# A fitted model's guesses for known or invented materials

We ran ML-r2SCAN on PtSi on GaN(0001) and found that its interface energy is 1.01 J/m². When the interface between PdGa and Si (001), with interfacial S is calculated with ML-r2SCAN, the interface energy is 0.78 J/m². We ran ML-r2SCAN on Ti2Pd on GaAs(110) and found that its interface energy is 0.30 J/m². We ran ML-r2SCAN on WB on AlSb(110) and found that its interface energy is 1.62 J/m². When the interface between NiGa and Ge (111) is calculated with ML-r2SCAN, the interface energy is 0.71 J/m². We ran ML-r2SCAN on Pd3B on CdTe(110) and found that its interface energy is 0.56 J/m². When Fe3Si on InAs(001) is calculated with ML-r2SCAN, the interface energy is 1.90 J/m². We ran ML-r2SCAN on the interface between ScSb and GaN (0001) and found that its interface energy is 0.15 J/m². When the interface between CoSb and Ge (001) is calculated with ML-r2SCAN, the interface energy is 0.89 J/m². When the interface between Pd3B and BP (110) is calculated with ML-r2SCAN, the interface energy is 1.34 J/m². When Nb3Au on ZnTe(110) is calculated with ML-r2SCAN, the interface energy is 0.97 J/m². When the interface between TaPd2 and ZnTe (110) is calculated with ML-r2SCAN, the interface energy is 0.85 J/m². We ran ML-r2SCAN on the interface between V3Pd and BeTe (001) and found that its interface energy is 1.12 J/m². We ran ML-r2SCAN on the interface between HfSi2 and CdS (0001) and found that its interface energy is -0.77 J/m². When CrB on AlN(0001) is calculated with ML-r2SCAN, the interface energy is 3.55 J/m². When the interface between Pd2Si and CdTe (110) is calculated with ML-r2SCAN, the interface energy is 0.91 J/m².